# Estimates from a network trained on simulations for materials that may not exist (not first-principles results)

Ba12Mg2HfAs8Te4 (space group P2) by ML-r2SCAN+rVV10 → predicted direct band gap 1.3 eV